Crystal; Symmetry; Case; Method; Remark; Result
amorphous La₀.₄₅Al₀.₂₉Ta₀.₂₆O₁.₇₆; -; -; ML-r2SCAN+rVV10; a learned potential made the glass; modulus of elasticity 93 GPa
Fm-3m NaF(100) on Pnma Sb2Se3(100); -; -; ML-r2SCAN+rVV10 with HSE06 band edges; -; ΔE_v (NaF relative to Sb₂Se₃) -3.3 eV
GaPO₄ (gallium(III) phosphate); #50; (010) face; ML-DFT (r2SCAN); -; E_vac − E_VBM 8.8 eV
amorphous Si₀.₀₅Sb₀.₃₇Te₀.₅S₀.₀₈; -; -; ML-r2SCAN+rVV10; a learned potential made the glass; modulus of elasticity 19 GPa
Sc₄U₃Co₃Bi₃O₂₄; #20; missing oxygen atom; ML-hybrid DFT (HSE06); further charges may be stable; ε(1-/0) − E_v 2.5 eV
amorphous Fe57Sb43 oxide; -; -; ML-DFT (r2SCAN); a learned potential made the glass; ε_s 15
B20 manganese monogermanide; -; -; ML-DFT (r2SCAN); -; average linear thermal expansivity at T = 300 K 27 10⁻⁶/K
orthorhombic GeSe(100)/rhombohedral InSe(0001) interface; -; -; ML-r2SCAN+rVV10 with HSE06 band edges; -; ΔE_v (GeSe relative to InSe) 0.8 eV
amorphous La₀.₄₃Al₀.₄Si₀.₁₂Sc₀.₀₅O₁.₅₆; -; -; ML-hybrid DFT (HSE06); a learned potential made the glass; predicted gap with tail states 5.3 eV
orthorhombic SiSe₂(010) with a monoclinic MoO₂(101̄) overlayer, fit 2; -; -; ML-r2SCAN+rVV10 with HSE06 band edges; this method failed a lab check; electron injection barrier 1.6 eV
Hf₆MgSc₆Ga₇Pd₃; #35; -; ML-DFT (r2SCAN); -; unscreened plasma frequency 2.0 eV
Nb₃Te–Si(111) interface, with interfacial Cl; -; -; ML-r2SCAN with HSE06 band edges; this method failed a lab check; electron injection barrier 0.4 eV
cubic AlSb(110)/cubic CaTe(100) interface; -; -; ML-r2SCAN+rVV10 with HSE06 band edges; -; ΔE_v (AlSb relative to CaTe) 0.6 eV
amorphous Ta₀.₇₆Hf₀.₁₇Zr₀.₀₇O₂.₃₈; -; -; ML-r2SCAN+rVV10; a learned potential made the glass; material density 7.7 g/cc
Zr₅Ta₃Cu₃B₄Ru; #156; -; ML-DFT (r2SCAN); -; bulk modulus 176 GPa
LaBi₂O₄Cl; #123; (001) face; ML-DFT (r2SCAN); -; E_vac − E_VBM 7.0 eV
TiWO₂(PO₄)₂; #87; -; ML-r2SCAN+U; -; bulk modulus 67 GPa
CaYAuTe₃; #11; -; ML-DFT (r2SCAN); -; isotopically pure average lattice thermal conductivity at 300 K (r2SCAN, BTE) 0.9 W/mK
CaAc₂BeO₅; #33; -; ML-DFT (r2SCAN); -; electronic part of the relative permittivity at the r²SCAN level 4.1
BaSi2-type barium digermanide; -; -; ML-DFT (r2SCAN); -; isotopically pure average lattice thermal conductivity at 300 K (r2SCAN, BTE) 1.0 W/mK
amorphous Si39P32N29 oxide; -; -; ML-r2SCAN with HSE06's shift; "a learned potential made the glass; this method failed a lab check"; predicted E_Tauc 4.9 eV
NaTmTe₂; #38; -; an ML model of an optimally tuned hybrid; 4f levels left out; predicted energy gap 2.0 eV
RaAu2O4; Pnma; Ra and Au on each other's sites, charge: 0; ML-DFT (r2SCAN); -; site-exchange energy for two neighboring atoms 4.2 eV
NiBi₂–GaAs(110) interface; -; -; ML-DFT (r2SCAN); -; γ_int 0.6 J/m^2
CsYZnO₃; #63; -; ML-r2SCAN+U; without LO-TO splitting; highest phonon wavenumber at q = 0 (without LO–TO splitting) 619 cm-1
SrSiO₃ (strontium metasilicate); #15; interstitial nickel atom; an ML model of the study of a defect (r2SCAN, against HSE06's band edges); further charges may be stable; defect formation energy E_f (E_F at midgap, most favorable chemical potentials) 2.1 eV
LaMnInSe₃; #63; -; ML-r2SCAN+rVV10; -; effective mass of electrons 3 m_e
tetragonal RbN₃(100) on a chalcopyrite-type CuPN₂(101) substrate; -; -; ML-r2SCAN+rVV10; this method failed a lab check; interfacial work of separation 0.9 J/m^2
NaGa₆SbPt₈Au₆; #9; (010) face; ML-DFT (r2SCAN); -; vacuum work function 4.5 eV
a-SiO₂/(Pa,Cs)O_x/a-HfO₂ (Pa:Cs = 75:25 in the interlayer); -; -; ML-DFT (r2SCAN); "a learned potential made the glass; this method failed a lab check; the HfO2 is largely crystalline"; ΔVt -0.57 V
Ba4Mo3O10; I4/mmm; -; ML-r2SCAN+rVV10; -; bulk modulus 156 GPa
orthorhombic Ta₃S₂(010) on a cubic InP(110) substrate; -; -; ML-r2SCAN+rVV10; this method failed a lab check; interfacial work of separation 0.3 J/m^2